Approximate values from a learned model for known or invented materials

[ML-r2SCAN+U shifted to the HSE06 gap] Rb2Na2AlOsI6 (Cc): birefringence at long wavelengths = 0.076
[ML-r²SCAN] BaNiAlSi2 (P-6m2): elastic constant (C33) = 130 GPa
[ML-r2SCAN+rVV10] amorphous Au94Si6 oxide (remark: a learned potential made the glass): mean coordination of the cations = 4.74
[ML-r²SCAN] Ba2CrAu2O6 (Pcca): Debye temperature of the mean phonon frequency = 563 K
[ML-r2SCAN+rVV10 shifted to the HSE06 gap] KNdS2 (R-3m): Abbe number = 14.0
[ML-r²SCAN] AlZn7Fe2Si14 (Pnnm): interband ε2 (0.5 eV) = 23.6
[ML-r²SCAN] Fr2NaRhCl6 (Fm-3m): r2SCAN gap without the coupling = 1.85 eV
[ML-r²SCAN] Zr4Ti5Nb3Zn6Ge16 (P4mm): elastic constant (C11) = 238 GPa
[ML-r²SCAN] RhMo6S8 (R-3): elastic constant (C11) = 122 GPa
[ML-r2SCAN+U and HSE06] BaVF6 (P-1): electronic polarisability = 8.7 Å³ per formula unit
[ML-r²SCAN] Hf4InAlC2 (P-3m1): volume = 17.0 Å³ per atom
[ML-r²SCAN] La4Pd5Sn (P4/mmm): elastic constant (C44) = 15.9 GPa